{"formula": "Cl-doped Al at 750 K", "xc": "ML-r2SCAN meta-GGA", "intergranular segregation free energy [eV]": -1.40}